Surrogate-model predictions

## P21/c Ca3WO6(001) on Fd-3m MgAl2O4(100)
ML-estimated r2SCAN+rVV10 results
work of separation W<sub>sep</sub>: 2.6 J/m^2

## Cmcm VB(010) on F-43m NbRuSb(110)
ML-estimated r2SCAN+rVV10 results
remark: this method failed a lab check: work of separation
work of separation W<sub>sep</sub>: 4 J/m^2

## cubic HfN(100) on hexagonal Ta<sub>2</sub>GaC(0001)
ML-estimated r2SCAN+rVV10 results
work of separation W<sub>sep</sub>: 3.1 J/m^2

## P4/mmm MnIr(112) on Imma BaAg2(011)
ML-estimated r2SCAN+rVV10 results
work of separation W<sub>sep</sub>: 2.1 J/m^2

## hexagonal FeSn(0001) on hexagonal Ho(0001)
ML-estimated r2SCAN+rVV10 results
work of separation W<sub>sep</sub>: 3.3 J/m^2

## film of Ta(110) on zinc blende-type BN(110)
ML-estimated r2SCAN+rVV10 results
remark: this method failed its lab check
work of separation W<sub>sep</sub>: 3 J/m^2

## Fm-3m Ac(111) on R-3m PtCoO2(0001)
ML-estimated r2SCAN+rVV10 results
work of separation W<sub>sep</sub>: 5.2 J/m^2

## cubic TbZn(111) on hexagonal BaAg<sub>5</sub>(0001)
ML-estimated r2SCAN+rVV10 results
work of separation W<sub>sep</sub>: 2.1 J/m^2

## I41/amd Sn(110) on P21/m ZrTe3(10-1)
ML-estimated r2SCAN+rVV10 results
work of separation W<sub>sep</sub>: 0.7 J/m^2

## Fm-3m Pb(111) on R-3c InF3(10-14)
ML-estimated r2SCAN+rVV10 results
remark: this method failed a lab check: work of separation
work of separation W<sub>sep</sub>: 0.8 J/m^2

## hexagonal Nb<sub>2</sub>GaC(0001) on orthorhombic YSi(111)
ML-estimated r2SCAN+rVV10 results
work of separation W<sub>sep</sub>: 3.2 J/m^2

## Pnma ZrPtGe(100) on Cmcm HfGe2(010)
ML-estimated r2SCAN+rVV10 results
work of separation W<sub>sep</sub>: 3.7 J/m^2